| Crystal | Symmetry | Theory | Estimated band gap with SOC [eV] |
|---|---|---|---|
| Ge14H18O10S2 | P-1 | ML-HSE | 3.91 |